Q: What does ML-r²SCAN give for La2MgIr4Sb3 (P-4m2)?
A: The interband ε2 (5 eV) is 8.40.

Task: estimate the ML-r²SCAN result for Sr2Zn5Ga (Cmcm).
Answer: interband ε2 (5 eV) 4.23

Task: estimate the ML-r²SCAN result for Y35Sc3Al6Ag2 (Cmc21).
Answer: interband ε2 (5 eV) 4.70

Q: What does ML-r²SCAN give for TaV4Tc3 (Im-3m)?
A: The interband ε2 (5 eV) is 15.0.

Task: estimate the ML-r²SCAN result for Ni9IrGe2 (P4/mmm).
Answer: interband ε2 (5 eV) 6.99

Task: estimate the ML-r²SCAN result for YCo2Al (Cmcm).
Answer: interband ε2 (5 eV) 6.39

Task: estimate the ML-r²SCAN result for Ba16Er8Sc9 (P-1).
Answer: interband ε2 (5 eV) 2.61

Task: estimate the ML-r²SCAN result for HfNbIn (C2/m).
Answer: interband ε2 (5 eV) 10.9

Q: What does ML-r²SCAN give for Ni2GeMg2 (P-3m1)?
A: The interband ε2 (5 eV) is 8.33.

Q: What does ML-r²SCAN give for La2YScAg2 (Fm-3m)?
A: The interband ε2 (5 eV) is 4.52.

Task: estimate the ML-r²SCAN result for UPt2Si2 (I4).
Answer: interband ε2 (5 eV) 9.3

Task: estimate the ML-r²SCAN result for Sr2CaMg2ScGa2 (I4mm).
Answer: interband ε2 (5 eV) 4.03

Q: What does ML-r²SCAN give for Sc3Fe9Rh10C2 (P3m1)?
A: The interband ε2 (5 eV) is 8.7.

Q: What does ML-r²SCAN give for Pd2PtTe4 (C2/m)?
A: The interband ε2 (5 eV) is 5.83.

Q: What does ML-r²SCAN give for CoGeBi (P-3m1)?
A: The interband ε2 (5 eV) is 9.1.

Task: estimate the ML-r²SCAN result for SrNiPdPSb (P4/nmm).
Answer: interband ε2 (5 eV) 7.42